Cu5Pd5Se6S4 in P-42m by ML-DFT-r2SCAN => DOS at EF 0.425 per eV per atom
Sc4PdC2 in Cmcm by ML-DFT-r2SCAN => DOS at EF 0.581 per eV per atom
Ho3Ta3V4Cu6Si7 in Pmmm by ML-DFT-r2SCAN => DOS at EF 0.444 per eV per atom
LaPd4O4 in I4/mmm by ML-DFT-r2SCAN => DOS at EF 0.463 per eV per atom
Hf3Ta2Ti5Rh6 in C2/m by ML-DFT-r2SCAN => DOS at EF 0.658 per eV per atom
V12CuSiSn2 in P4/nmm by ML-DFT-r2SCAN => DOS at EF 0.95 per eV per atom
BaCo2Ga3 in Cmcm by ML-DFT-r2SCAN => DOS at EF 0.463 per eV per atom
Tm5Sc4Pt4 in I4/m by ML-DFT-r2SCAN => DOS at EF 0.93 per eV per atom
BaIrTe2 in P4/nmm by ML-DFT-r2SCAN => DOS at EF 0.482 per eV per atom
LaIn4Sn2 in Cmmm by ML-DFT-r2SCAN => DOS at EF 0.465 per eV per atom
YbBe13NbPt3 in Pmma by ML-DFT-r2SCAN => DOS at EF 0.305 per eV per atom
Mg3MnAs12Ru18Pt2 in P-6m2 by ML-DFT-r2SCAN => DOS at EF 0.478 per eV per atom